1. cubic InP (110) on a rhombohedral MgPdF6 (0001) substrate: ML-r2SCAN+rVV10 interfacial dipole shift -3.13 eV
2. cubic ZrO2 (111) on an orthorhombic FeS2 (010) substrate: ML-r2SCAN+rVV10 interfacial dipole shift -0.30 eV
3. hexagonal Sc5Si3 (0001) on a cubic LaAlO3 (110) substrate: ML-r2SCAN+rVV10 interfacial dipole shift -0.39 eV
4. cubic Th (111) on a cubic Ge (100) substrate: ML-r2SCAN+rVV10 interfacial dipole shift -0.80 eV